Estimates for ideal, clean interfaces

Task: estimate the surrogate r²SCAN+rVV10 result for the HfO₂ (001) (baddeleyite type)/Au (111) interface (remark: this method failed a lab check: a work of adhesion's change between two substrates).
Answer: interface separation energy 0.83 J m⁻²

Q: What does surrogate r²SCAN+rVV10 give for the Pm3̄m AuZn (100)/I4̄2m Cu₂HgSiTe₄ (001) interface (remark: this method failed a lab check: work of separation)?
A: The work of separation per unit area is 1.22 J m⁻².

Task: estimate the surrogate r²SCAN+rVV10 result for Pm-3m ThRh3(111) on Pnma ScAlO3(110) (remark: this method failed a lab check: work of separation).
Answer: work of separation per unit area 1.63 J m⁻²

Task: estimate the surrogate r²SCAN+rVV10 result for the P4/mbm YB₄ (100)/Fm3̄m Pt (110) interface.
Answer: work of separation per unit area 4.61 J m⁻²

Task: estimate the surrogate r²SCAN+rVV10 result for Pm-3m VIr3(100) on P63/mmc CrSb(10-10).
Answer: work of separation per unit area 3.77 J m⁻²

Q: What does surrogate r²SCAN+rVV10 give for the Pm3̄m LaB₆ (111)/Fm3̄m DyH₂ (111) interface?
A: The work of separation per unit area is 1.59 J m⁻².

Q: What does surrogate r²SCAN+rVV10 give for the Pm3̄m YbHg (100)/P4/nmm SmSF (001) interface (remark: this method failed a lab check: work of separation)?
A: The work of separation per unit area is 1.8 J m⁻².

Q: What does surrogate r²SCAN+rVV10 give for P63/mmc RhTe(10-10) on P4/nmm BaHCl(101) (remark: this method failed a lab check: work of separation)?
A: The work of separation per unit area is 0.23 J m⁻².

Q: What does surrogate r²SCAN+rVV10 give for Fm-3m Fe3Si(111) on Fm-3m BaSe(100) (remark: this method failed a lab check: work of separation)?
A: The work of separation per unit area is 1.14 J m⁻².

Q: What does surrogate r²SCAN+rVV10 give for Pm-3m SrTl(110) on Fm-3m Ag(100)?
A: The work of separation per unit area is 1.71 J m⁻².

Task: estimate the surrogate r²SCAN+rVV10 result for the P6̄m2 WC (112̄0)/P4/mbm V₃B₂ (100) interface.
Answer: work of separation per unit area 5.16 J m⁻²

Task: estimate the surrogate r²SCAN+rVV10 result for the P4/mmm PdHg (110)/P3₁21 BaZnO₂ (101̄0) interface (remark: this method failed a lab check: work of separation).
Answer: work of separation per unit area 0.95 J m⁻²

Q: What does surrogate r²SCAN+rVV10 give for the rock salt-type VC (110)/Pt (111) interface (remark: this method has passed no lab check, and failed one on pairs that react)?
A: The interface separation energy is 4.73 J m⁻².

Q: What does surrogate r²SCAN+rVV10 give for the P6₃/mcm Zr₅Si₃ (101̄0)/Pnma LaCrO₃ (100) interface (remark: this method failed a lab check: work of separation)?
A: The work of separation per unit area is 3.37 J m⁻².

Q: What does surrogate r²SCAN+rVV10 give for the P4/mbm Nb₃B₂ (110)/Im3̄m Mo (110) interface?
A: The work of separation per unit area is 6.63 J m⁻².

Task: estimate the surrogate r²SCAN+rVV10 result for the P3̄m1 Ta₂C (011̄1)/P4̄2₁c Pd₄Se (100) interface.
Answer: work of separation per unit area 4.05 J m⁻²